Mg2ZnS3 (space group #44), (010) surface, from the bulk band edges / ML-r2SCAN+rVV10 / electron affinity: 3.21 eV
AlTeI (space group Pnma), (100) surface, from the bulk band edges / ML-HSE / electron affinity: 3.23 eV
NiPtF6 (space group #148), (01-12) surface, from the bulk band edges / ML-HSE / electron affinity: 5.96 eV
Zn2SnGeP4 (space group #14), (001) surface, from the bulk band edges / ML-HSE / electron affinity: 3.75 eV
SrO (space group #225), (210) surface, from the bulk band edges / ML-HSE / electron affinity: -0.26 eV
Rb4SrU3O12 (space group #229), (210) surface, from the bulk band edges / ML-HSE / electron affinity: 1.98 eV
AgGaTeSe (space group Cc), (11-1) surface, from the bulk band edges / ML-HSE / electron affinity: 4.32 eV
Hg2Co3SeS4 (space group I-4m2), (1110) surface, from the bulk band edges / ML-r2SCAN+rVV10 / electron affinity: 5.03 eV
ScAlP2 (space group #115), (112) surface, from the bulk band edges / ML-HSE / electron affinity: 3.48 eV
Ca2MgMoO6 (space group #14), (302) surface, from the bulk band edges / ML-r2SCAN+U / electron affinity: 4.25 eV
Y3CrWO6S3 (space group #176), (0001) surface, from the bulk band edges / ML-HSE / electron affinity: 4.06 eV
Ca2CoPO6 (space group #14), (010) surface, from the bulk band edges / ML-r2SCAN+U / electron affinity: 5.10 eV
KHgBiS3 (space group C2/c), (001) surface, from the bulk band edges / ML-r2SCAN+rVV10 / electron affinity: 3.05 eV
Sr3(ScO4)2 (space group #166), (10-11) surface, from the bulk band edges / ML-HSE / electron affinity: 0.20 eV
LiSbO3 (space group #2), (10-1) surface, from the bulk band edges / ML-r²SCAN / electron affinity: 4.67 eV
HgMgSe2 (space group #115), (112) surface, from the bulk band edges / ML-HSE / electron affinity: 4.83 eV
Ba3MgTe4 (space group #123), (001) surface, from the bulk band edges / ML-r2SCAN+rVV10 / electron affinity: 2.84 eV
CoHfF6 (space group #148), (10-14) surface, from the bulk band edges / ML-r2SCAN+U / electron affinity: 4.31 eV
Ge7ZrO16 (space group #2), (100) surface, from the bulk band edges / ML-r²SCAN / electron affinity: 5.47 eV
Cs2C2O4 (space group Pbam), (111) surface, from the bulk band edges / ML-r²SCAN / electron affinity: 1.46 eV
Sr2V2O7 (space group #2), (100) surface, from the bulk band edges / ML-r²SCAN / electron affinity: 3.69 eV
GaAl2Sb3 (space group #9), (130) surface, from the bulk band edges / ML-r2SCAN+rVV10 / electron affinity: 3.59 eV
BaTeO3 (space group #15), (10-1) surface, from the bulk band edges / ML-r²SCAN / electron affinity: 2.06 eV
Cd2Si2As3P (space group #5), (100) surface, from the bulk band edges / ML-HSE / electron affinity: 3.95 eV
Mg2Zn2Te3S (space group Pca21), (010) surface, from the bulk band edges / ML-r2SCAN+rVV10 / electron affinity: 3.41 eV
Pu3Tl7Mo2Cl19O8 (space group #35), (100) surface, from the bulk band edges / ML-HSE / electron affinity: 5.55 eV
MnThSe3 (space group #63), (101) surface, from the bulk band edges / ML-r²SCAN / electron affinity: 4.54 eV
Mg6Se5S (space group #12), (001) surface, from the bulk band edges / ML-HSE / electron affinity: 2.94 eV
SrBaMo2O8 (space group I-4m2), (110) surface, from the bulk band edges / ML-HSE / electron affinity: 3.11 eV
Tb7Cu3Te12 (space group P1), (01-3) surface, from the bulk band edges / ML-HSE (remark: 4f levels left out) / electron affinity: 3.99 eV
Zr2Ag2SnCl6F8 (space group #2), (010) surface, from the bulk band edges / ML-HSE / electron affinity: 4.22 eV
Ca3(BO3)As (space group #194), (0001) surface, from the bulk band edges / ML-HSE / electron affinity: 2.70 eV